# Estimates from a network trained on simulations for real and hypothetical materials

1. Li5KI6 (C2/m): ML-r2SCAN + spin-orbit coupling conduction spin splitting 0.0 meV
2. NdRh2Ga2 (I4/mmm): ML-r²SCAN interband ε2 (2 eV) 17.9
3. C14H21FO (P21): ML-r2SCAN + spin-orbit coupling valence spin splitting 0.01 meV
4. InS2Te3Y6 (C2/m): ML-r2SCAN+rVV10 permittivity at 633 nm (ε2) 9.3